Crystal	Space group	Functional	Reflectance at the dip minimum [%]
tetragonal Ti14Mo3C3N13	I-42m	ML-r²SCAN	34.6
tetragonal ScBiTe	I4/mmm	ML-r²SCAN+rVV10	42.6
YScSe2	R3m	ML-r²SCAN	13.6
AuLaGa3	Cmcm	ML-r²SCAN	52.3
orthorhombic Y16Zr3Si3C2S6	Cmm2	ML-r²SCAN	34.7
trigonal BaMgAgIn	P3m1	ML-r²SCAN	38.9
Pd5AgBe4	F-43m	ML-r²SCAN	48.8
monoclinic LaYSc2Se4	P2/m	ML-r²SCAN	6.6
triclinic CaPdAsO6	P-1	ML-r²SCAN	11.5
tetragonal Hf5SiBi4	I4/m	ML-r²SCAN+rVV10	44.8
BaNiAgSb2	P4/nmm	ML-r²SCAN+rVV10	30.2
cubic HfSb2Ir	F-43m	ML-r²SCAN	40.6
tetragonal Al2Si4Sn3Ge	P-4m2	ML-r²SCAN	46.6
cubic NpNiRhZn	F-43m	ML-r²SCAN	48.2
monoclinic Mo4C5	C2/m	ML-r²SCAN	46.9
monoclinic Hg2SnSe	P21/m	ML-r²SCAN+rVV10	52.7
Ca2MgPd3Ga4	P-4m2	ML-r²SCAN	45.8
tetragonal Pd5Ga2Sb	I4/mcm	ML-r²SCAN	47.3
tetragonal SnPt9Pb2	P4/mmm	ML-r²SCAN	57.7
hexagonal LaAlGe	P-6m2	ML-r²SCAN	40.3
tetragonal BaMgPt2In	I-4m2	ML-r²SCAN	41.0
orthorhombic CaLaSb3	Cmcm	ML-r²SCAN	39.3
tetragonal Ga2RuB2	P4/mbm	ML-r²SCAN	41.5
tetragonal Hf2AuGa2	P4/mbm	ML-r²SCAN	46.4
orthorhombic TiAg2Zn2	Cmcm	ML-r²SCAN	47.1
Ca2Pd3AuGa4	P-4m2	ML-r²SCAN	57.8
rhombohedral YRhBC	R3	ML-r²SCAN	42.2
rhombohedral Pt2CuIr4	R-3m	ML-r²SCAN	69.5
cubic Ni21InFe20	Pm-3m	ML-r²SCAN	55.1
orthorhombic Tm6Al3Ga6FeIr2	Pmm2	ML-r²SCAN	46.1
orthorhombic Hf2Rh5Ba	Pbam	ML-r²SCAN	45.8
hexagonal Sr3Ga5Pd2Rh2Au	P-6m2	ML-r²SCAN	50.1